compound, space group, functional, ε_s
NbTiCrO₆, "P4₂nm, tetragonal", "ML-r²SCAN+U, with HSE06's ε∞", 51
HfZrO₄, "P2/c, monoclinic", ML-PBE0, 22
GaMnBiO₅, "Pbam, orthorhombic", ML-r²SCAN+U and HSE06, 31
Cs₃P₂I₉, "Pnn2, orthorhombic", ML-r²SCAN and r²SCAN+rVV10, 10
CeGe₇O₁₆, "Cm, monoclinic", ML-r2SCAN meta-GGA, 12
InCoS₃, "I4₁/amd, tetragonal", ML-HSE06 hybrid DFT, 12
Be₂Zn₃O₅, "Pmmm, orthorhombic", ML-r²SCANh, 10
WTa₂O₆, "P4₂/mnm, tetragonal", "ML-r²SCAN+U, with HSE06's ε∞", 28